# Predictions of a model fitted to DFT (not simulated directly)

Sc2Nb10B10Ir25Pt3 [P-4m2] by ML-r2SCAN -> real part of the dielectric function at 633 nm 11